Estimated by a model fitted to DFT

{"formula": "hexagonal NbN (10-10) on a tetragonal MnPt (110) substrate", "xc": "ML-r2SCAN+rVV10", "work per unit area to separate the interface into two free surfaces [J/m²]": 2.47}
{"formula": "orthorhombic Cs2S (100) on a rhombohedral BaTiF6 (10-10) substrate", "xc": "ML-r2SCAN+rVV10", "work per unit area to separate the interface into two free surfaces [J/m²]": 0.38}
{"formula": "cubic Nb3Au (100) on a cubic LaZn (110) substrate", "xc": "ML-r2SCAN+rVV10", "work per unit area to separate the interface into two free surfaces [J/m²]": 2.77}
{"formula": "cubic AlP (110) on a tetragonal ZnF2 (100) substrate", "xc": "ML-r2SCAN+rVV10", "work per unit area to separate the interface into two free surfaces [J/m²]": 1.65}
{"formula": "cubic Mg3NF3 (100) on an orthorhombic Sr2In2O5 (100) substrate", "xc": "ML-r2SCAN+rVV10", "work per unit area to separate the interface into two free surfaces [J/m²]": 1.36}
{"formula": "orthorhombic Ga (100) on an orthorhombic PtSi (100) substrate", "xc": "ML-r2SCAN+rVV10", "work per unit area to separate the interface into two free surfaces [J/m²]": 1.99}
{"formula": "TaN (11-20) [P-6m2] on a cubic Nb3Sn (110) substrate", "xc": "ML-r2SCAN+rVV10", "work per unit area to separate the interface into two free surfaces [J/m²]": 4.29}
{"formula": "hexagonal Ru (0001) on an orthorhombic WTe2 (001) substrate", "xc": "ML-r2SCAN+rVV10", "work per unit area to separate the interface into two free surfaces [J/m²]": 1.71}
{"formula": "cubic BaSe (100) on a rhombohedral TlBiTe2 (10-14) substrate", "xc": "ML-r2SCAN+rVV10", "work per unit area to separate the interface into two free surfaces [J/m²]": 0.68}
{"formula": "cubic NbN (100) on a SnSe (010) [Cmcm] substrate", "xc": "ML-r2SCAN+rVV10", "remark": "this method failed a lab check: work of separation", "work per unit area to separate the interface into two free surfaces [J/m²]": 1.22}
{"formula": "hexagonal TaSi2 (10-10) on a cubic TbMg (110) substrate", "xc": "ML-r2SCAN+rVV10", "work per unit area to separate the interface into two free surfaces [J/m²]": 2.77}
{"formula": "cubic ZrC (100) on a monoclinic ZnWO4 (010) substrate", "xc": "ML-r2SCAN+rVV10", "remark": "this method failed a lab check: work of separation", "work per unit area to separate the interface into two free surfaces [J/m²]": 1.59}
{"formula": "hexagonal LaZn5 (10-10) on a tetragonal IrO2 (110) substrate", "xc": "ML-r2SCAN+rVV10", "work per unit area to separate the interface into two free surfaces [J/m²]": 3.83}
{"formula": "cubic Rb2Se (110) on a tetragonal CuInS2 (110) substrate", "xc": "ML-r2SCAN+rVV10", "work per unit area to separate the interface into two free surfaces [J/m²]": 0.83}
{"formula": "hexagonal TaGe2 (10-10) on a hexagonal ZrNi3 (10-11) substrate", "xc": "ML-r2SCAN+rVV10", "work per unit area to separate the interface into two free surfaces [J/m²]": 4.09}
{"formula": "orthorhombic Sr3GeO (100) on an orthorhombic YAlO3 (100) substrate", "xc": "ML-r2SCAN+rVV10", "work per unit area to separate the interface into two free surfaces [J/m²]": 1.16}